Estimated by a model fitted to DFT

| formula | method | remark | result |
|---|---|---|---|
| LiRhO2(10-14) with an Au(100) overlayer | ML-estimated r2SCAN+rVV10 | this method failed a lab check: work of separation | separation work 1.47 J/m² |
| P63/mmc Tl(10-11) on Fd-3m Bi2Ir2O7(111) | ML-estimated r2SCAN+rVV10 | - | separation work 1.17 J/m² |
| Hf5Si3(0001) with a Rh(111) overlayer | ML-estimated r2SCAN+rVV10 | - | separation work 4.86 J/m² |
| YSi(001) with a tetragonal MoO2(101) overlayer | ML-estimated r2SCAN+rVV10 | - | separation work 2.18 J/m² |
| Pa-3 RuSe2(100) on P-43n Ag3PO4(100) | ML-estimated r2SCAN+rVV10 | - | separation work 1.34 J/m² |
| I4/mmm TiAl3(112) on Pm-3n Nb3Te(100) | ML-estimated r2SCAN+rVV10 | - | separation work 3.47 J/m² |
| BeTe(111)A with a PdTe2(0001) overlayer | ML-estimated r2SCAN+rVV10 | this method failed a lab check: work of separation | separation work 0.61 J/m² |
| Sc(0001) on MoC(10−11) (tungsten carbide structure) | ML-estimated r2SCAN+rVV10 | this method has passed no lab check, and failed one on pairs that react | ideal work of separation (W_sep) 3.76 J/m² |
| RbLuO2(10-14) with a CoSi2(110) overlayer | ML-estimated r2SCAN+rVV10 | this method failed a lab check: work of separation | separation work 0.76 J/m² |
| Pm-3m HfRu(100) on C2/m Ta2Te3(20-1) | ML-estimated r2SCAN+rVV10 | - | separation work 1.95 J/m² |
| Nb(110) with a LaPd3(100) overlayer | ML-estimated r2SCAN+rVV10 | - | separation work 4.28 J/m² |
| TaIr3(111) with a ScAs(100) overlayer | ML-estimated r2SCAN+rVV10 | - | separation work 2.78 J/m² |
| Pbcn Rh2S3(100) on Pnma SrH2(001) | ML-estimated r2SCAN+rVV10 | - | separation work 1.19 J/m² |
| I41/amd YSi2(101) on R-3m B13C2(01-12) | ML-estimated r2SCAN+rVV10 | - | separation work 3.11 J/m² |
| hexagonal GaN(11-20) with a K2HgO2(001) overlayer | ML-estimated r2SCAN+rVV10 | - | separation work 0.76 J/m² |
| cubic C(100) with an AgCuS(110) overlayer | ML-estimated r2SCAN+rVV10 | - | separation work 1.33 J/m² |